Estimated by a model fitted to DFT

formula & method & remark & work of separation W_sep [J/m²] \\
\hline
Cr(111)/hexagonal CdSe(0001)A interface & estimated r²SCAN+rVV10 & this method failed a lab check: work of separation & 1.72 \\
Co2FeSi(100)/NbIr3(110) interface & estimated r²SCAN+rVV10 & - & 5.68 \\
Ga(010)/GeO2(101) (rutile type) & estimated r²SCAN+rVV10 & this method failed a lab check: a work of adhesion's change between two substrates & 1.74 \\
Mo2B(101)/NbO(100) interface & estimated r²SCAN+rVV10 & - & 4.3 \\